Machine-learning estimates, not calculations

| Crystal | Method | Interfacial work of separation [J/m2] |
|---|---|---|
| Fd-3m LuRh2(110) covered by P63/mmc Ti2AlC(0001) | ML-r2SCAN+rVV10 | 4.68 |
| Pca21 ZrO2(110) on Pnnm RuP2(010) | ML-r2SCAN+rVV10 | 1.41 |